{"compound": "monoclinic SmRh₆Ge₄", "space_group": "P2₁/c", "method": "ML-r2SCAN meta-GGA", "bulk modulus [GPa]": 184}
{"compound": "orthorhombic Ti₄RhBi", "space_group": "Cmmm", "method": "ML-r2SCAN meta-GGA", "shear modulus [GPa]": 47.1}
{"compound": "Na14OsPd7O15F33", "space_group": "C2", "system": "(100) surface, from the bulk band edges", "method": "ML-r2SCAN+rVV10", "ionization energy [eV]": 6.57}
{"compound": "tetragonal Sr₂Ni₂Pd", "space_group": "P4/mbm", "method": "ML-r2SCAN meta-GGA", "predicted band gap [eV]": 0.00}
{"compound": "hexagonal In₄SiO₄", "space_group": "P6₃mc", "system": "indium vacancy (V_In), defect formation energy minimized over growth conditions", "method": "ML-r2SCAN with HSE06 band edges", "remark": "further charges may be stable", "formation energy with Fermi level in mid gap [eV]": 0.67}
{"compound": "hexagonal TlTaSi₃O₉", "space_group": "P6̄c2", "method": "ML-HSE06 hybrid DFT", "predicted band gap [eV]": 5.55}
{"compound": "monoclinic ScCrO₄", "space_group": "C2/m", "method": "ML-r2SCAN meta-GGA", "predicted band gap [eV]": 0.34}
{"compound": "orthorhombic Bi₅Sn₂", "space_group": "Immm", "method": "ML-r2SCAN meta-GGA", "bulk modulus [GPa]": 45.2}